Output of a DFT surrogate (not calculations):

AlGaAs (Al fraction 0.5)–Al0.9375Ga0.0625As0.8125Sb0.1875 heterointerface, strained to GaAs (001) | ML-HSE06 + SOC (remark: this method failed a lab check) | VBM of the first layer relative to the second layer -0.13 eV
β-(Al0.625Ga0.375)2O3–β-(In0.125Ga0.875)2O3 heterointerface, strained to β-Ga2O3 (001) | an ML model of a dielectric-dependent hybrid + SOC (remark: this method failed a lab check) | CBM of the second layer relative to the first layer -1.26 eV
SrGa2S4 (space group Fddd, #70), (001) surface | ML-r2SCAN meta-GGA | specific surface energy 0.52 J/m^2
V-doped hcp-Co at 700 K | ML-r2SCAN meta-GGA | GB segregation free energy -0.16 eV